In place of calculations or measurements, all entries below give a machine-learned model's estimate of what the named method would yield. Some random noise has been added.

If you need the relaxed adhesion energy (work per area to split the interface, minimized over which surface keeps the impurity) for an overlayer of Bi(0001) on RuB2(110) (ruthenium diboride structure) with 12.9 atoms/nm² of Cl at the buried interface (remark: this method has passed no lab check, and failed one on pairs that react), estimated r2SCAN+rVV10 gives 1.07 J/m².
Density functional theory with estimated HSE06 puts the pair stabilization energy (energy saved by combining two neutral defects into a neutral complex) for the nearest-neighbour pair of the Cr interstitial and Sc at a site normally held by Si in SiGe at about 1.7 eV.
For the trapping energy (energy released when the neutral cluster binds one more neutral interstitial) for interstitial S trapped by the P3V complex in germanium, the estimated HSE06 value is 2.2 eV.
Using estimated HSE06, we find that the defect-pair binding energy for a defect pair in bixbyite Y2O3 with La occupying one Y site next to N at a site normally held by O (remark: all defects neutral) is about 0.3 eV.
Next is Ti(0001) bonded to NbO(110) (niobium monoxide structure) with 8.0e14 O atoms per square centimetre in between (remark: this method has passed no lab check, and failed one on pairs that react), where estimated r2SCAN+rVV10 puts the relaxed separation energy per unit area at 3.1 J/m².
